Surrogate-model predictions

Task: estimate the estimated r2SCAN result for Te substituting O and migrating via a O vacancy with charge 0 in BeO (P63mc) (wurtzite).
Answer: migration energy 5.33 eV

Q: What does ML-estimated r2SCAN give for W interstitial in the 0 charge state in CdTe (F-43m) (zinc-blende)?
A: The migration enthalpy is 0.76 eV.

Task: estimate the estimated r2SCAN result for interstitial germanium diffusion in Si2N2O (Cmc21) (orthorhombic, charge +4).
Answer: activation energy for migration 1.19 eV

Task: estimate the surrogate r2SCAN result for Sn migration by the vacancy mechanism in Nb (Im-3m) (bcc, on Nb's site, paired with a vacancy of Nb).
Answer: hopping barrier for long-range diffusion 1.04 eV